Estimated by a model fitted to DFT

compound, symmetry, case, theory, result
monoclinic HfO2, P21/c, interstitial N directly beside the Li interstitial, ML-estimated HSE06, binding energy of the -2 complex 1.29 eV
theta-Al2O3, -, interstitial Cu next to interstitial F, ML-predicted HSE06, neutral complex dissociation energy 5.69 eV
monoclinic ZrO2, P21/c, Ge_Zr-W_Zr pair, ML-HSE06, stabilization energy of the pair in Ge_Zr(0) + W_Zr(+1) → Ge_Zr–W_Zr(+1) 0.25 eV
wurtzite GaN, P63mc, "Ge_Ga substitution paired with an extra, interstitial beryllium atom", ML-estimated HSE06, binding energy (positive if they attract) (Ge_Ga(+1) + Be_i(+2) → Ge_Ga–Be_i(+3)) -1.04 eV
silicon, -, copper interstitial beside interstitial cobalt, ML-estimated HSE06, energy gain upon Co_i(0) + Cu_i(0) → Co_i–Cu_i(0) 0.64 eV
molybdenite (MoS2), P63/mmc, C on S's site next to interstitial Ni, ML-estimated HSE06, binding energy of the pair in charge state +1 0.71 eV
4H-SiC, -, nearest-neighbour pair of the Sb_C substitutional defect and In substituting for Si, ML-HSE06, binding energy of the +2 complex 0.84 eV
zinc-blende SiGe, F-43m, "nearest-neighbour configuration of one Pt atom in place of a host Si atom and a single H interstitial, an ordered alloy", ML-estimated HSE06, binding energy for all-neutral constituents 1.31 eV
rock-salt MgO, -, Na on Mg's site next to Ni on Mg's site, surrogate HSE06, pair binding energy for a Fermi level at mid-gap 0.12 eV